Estimates, from a fitted model

# ML-estimated Debye temperature [K]; ML-estimated formation enthalpy [eV/atom]; ML-estimated volume per atom [Å³]; ML-estimated linear thermal expansivity [10⁻⁶/K]; ML-estimated thermal conductivity [W/(m K)]
TbPt2Sn | 234 -1.0 19.94 11.1 21
La$_{10}$Cd$_8$Ag$_7$Sn$_6$ | 208 -0.55 26.2 14.9 6.7
Bi$_3$W$_5$ | 207 0.31 20.2 8.6 8
Al$_{0.02}$In$_{0.98}$Sb | 206 -0.15 34.0 5.3 7.9
Pbcm Sc$_{0.2}$La$_{0.8}$Cu$_{0.4}$Te$_2$ | 213 -1.3 29.0 14.9 0.79
Bi$_2$IrAu$_5$O$_7$ | 187 -0.54 15.30 9.5 1.7
Pnma SrMnMg | 242 0.02 27.5 19.0 2.1
Mn$_2$GaCuO$_4$ | 418 -1.8 11.93 7.2 4.3
CaNiSb | 282 -0.73 21.8 16.4 22
TiO$_{1.2}$S$_{0.8}$ | 457 -2.5 14.33 11.7 4.9
As12Ho0.8La0.2Os4 | 343 -0.40 18.18 8.2 3.1
KSbTe$_2$Se$_6$ | 154 -0.31 29.8 23.1 0.59
Sc$_2$MnO$_4$ | 576 -3.4 12.14 6.6 7.3
Fm-3m Na0.98K0.02I | 163 -1.5 34.3 45.3 1.4
CeNbFe$_{11}$ | 367 -0.06 13.53 10.3 11
P6$_3$mc ZnO$_{0.8}$S$_{0.2}$ | 397 -1.6 13.46 5.6 12
I-43m Co7Ni3 | 456 -0.03 11.03 12.9 110
MgBi | 159 -0.27 29.1 18.5 16
LuPtCu$_4$ | 272 -0.38 14.31 14.0 33
Fm-3m TiGe | 462 -0.67 16.30 10.9 8
Na$_5$Ge$_2$O$_6$ | 418 -2.0 13.87 17.9 3.4
Nb$_4$Pd$_2$S | 286 -0.49 16.26 9.6 5.7
Hf2AlIr6 | 307 -0.9 15.19 7.4 16
Ca$_2$Mn$_3$As$_8$Pd$_3$O$_{20}$ | 312 -1.7 14.50 10.3 2.2